{"formula": "EuAl2Cl8", "sg": "P2/c, monoclinic", "xc": "ML-hybrid DFT (HSE06)", "predicted energy band gap [eV]": 4.25}
{"formula": "Bi2TeS2", "sg": "R3m", "case": "F on Te's site, in the growth that favours it most", "xc": "ML-r2SCAN+rVV10 with HSE06 band edges", "remark": "further charges may be stable", "formation energy ΔEf with the Fermi level at the center of the bandgap [eV]": 0.40}